{"compound": "SrWO4", "space_group": "P2/c", "system": "(11-1) surface, from the bulk band edges", "method": "ML-hybrid DFT (HSE06)", "valence band maximum below the vacuum level [eV]": 8.1}
{"compound": "MnCr2WF13(11-2) surface", "space_group": "C2/c", "system": "from the bulk band edges", "method": "ML-r²SCAN+U", "valence band maximum below the vacuum level [eV]": 7.3}
{"compound": "Hg2Bi2O5(100) surface", "space_group": "P2_1/c", "system": "from the bulk band edges", "method": "ML-DFT (r2SCAN)", "valence band maximum below the vacuum level [eV]": 5.5}
{"compound": "Ca2SrSb2", "space_group": "P21/c", "system": "(010) surface, from the bulk band edges", "method": "ML-r²SCAN+rVV10", "valence band maximum below the vacuum level [eV]": 3.5}
{"compound": "Ga4B2As3P3O24(120) surface", "space_group": "P2_12_12_1", "system": "from the bulk band edges", "method": "ML-DFT (r2SCAN)", "valence band maximum below the vacuum level [eV]": 8.7}
{"compound": "Y5In5Se6S9(001) surface", "space_group": "P1", "system": "from the bulk band edges", "method": "ML-hybrid DFT (HSE06)", "valence band maximum below the vacuum level [eV]": 6.7}
{"compound": "Na5WSbS8(01-12) surface", "space_group": "R3", "system": "from the bulk band edges", "method": "ML-hybrid DFT (HSE06)", "valence band maximum below the vacuum level [eV]": 6.0}
{"compound": "MgNi7O8(11-20) surface", "space_group": "P3m1", "system": "from the bulk band edges", "method": "ML-hybrid DFT (HSE06)", "valence band maximum below the vacuum level [eV]": 5.8}